In place of calculations or measurements, all entries below give a machine-learned model's estimate of what the named method would yield. Some random noise has been added.

The neutral-pair binding energy (positive when the pair is more stable than its separate neutral parts) for the 1NN complex of the As_O substitutional defect with the Sb-on-Ti substitution in rutile TiO2, according to ML-estimated HSE06, is about 2.1 eV.
The ML-estimated HSE06 defect-defect binding energy for an interstitial Ti atom trapped at the V_O defect in tetragonal SrTiO3 (remark: all defects neutral) is 0.8 eV.
The association energy (energy released on pairing, with all species neutral) for As on the S sublattice as a nearest neighbour of an adsorbed C atom in monolayer WS2, according to ML-estimated HSE06, is 0.3 eV.
Entry for Be on the Te sublattice directly beside Na occupying one Te site in monolayer MoTe2: ML-estimated HSE06 pair stabilization energy (energy saved by combining two neutral defects into a neutral complex) = 0.5 eV.
The entry for Hf on the Sn sublattice next to the O vacancy in rutile SnO2 records the ML-estimated HSE06 association energy (energy released on pairing, with all species neutral) as about -0.1 eV.
For a vacancy left by a missing Mo atom in the first coordination shell of a single B adatom in monolayer MoTe2, ML-estimated HSE06 gives the defect binding energy (pair and separate parts all uncharged, positive means bound) as about 1.7 eV.
For Zr substituting for Al adjacent to one Pd atom in place of a host Al atom in AlAs, the binding energy (energy released when two neutral defects form a neutral pair) expected from ML-estimated HSE06 is 1.4 eV.
